Calculated results with some random noise added

formula & case & functional & energy of the +1/0 transition below the conduction band bottom [eV] \\
\hline
diamond cubic Si & Bi on Si's site next to P on Si's site & approximate HSE06 & 0.69 \\